Rough figures, taken from calculations and perturbed at random

4H-SiC, substitutional Sc on the Si site and the Be-on-Si substitution side by side | approximate HSE06 (remark: Be_Si–Sc_Si can rearrange into a lower defect) | binding energy of the complex formed via Be_Si(0) + Sc_Si(0) → Be_Si–Sc_Si(0): 0.91 eV
ferroelectric orthorhombic HfO2, La replacing a Hf atom next to Zr on the Hf site | approximate HSE06 | neutral complex dissociation energy: -0.03 eV
wurtzite GaN (P63mc), Mn on Ga's site next to a vacancy of N | approximate HSE06 | binding energy of the +1 complex: 0.62 eV
beta-Si3N4 (P63/m), germanium replacing a silicon atom paired with a Si_N substitution | approximate HSE06 (remark: Ge_Si–Si_N(0) can rearrange into a lower defect; Ge_Si–Si_N can rearrange into a lower defect) | neutral complex dissociation energy: 1.94 eV
wurtzite AlN (P63mc), substitutional Zr on the Al site paired with the Hf_Al substitutional defect at nearest-neighbour distance | approximate HSE06 | binding energy (positive if they attract) (Hf_Al(+1) + Zr_Al(0) → Hf_Al–Zr_Al(+1)): 0.7 eV
α-quartz SiO2, Mg on Si's site next to Sn on Si's site | approximate HSE06 (remark: the host may rearrange around Mg_Si–Sn_Si(0); the host may rearrange around Mg_Si(0)) | binding energy (positive if they attract) (between neutral defects): 1.3 eV
θ-Al2O3 (C2/m), Si atom occupying an Al site paired with a V_O vacancy | approximate HSE06 | stabilization energy of the pair in Si_Al(+1) + v_O(0) → Si_Al–v_O(+1): 0.43 eV
Hf0.5Zr0.5O2 in hafnia's polar orthorhombic form, with Hf and Zr in alternate (001) planes, F on O's site next to Sc on Hf's site | approximate HSE06 | neutral binding energy: 5.36 eV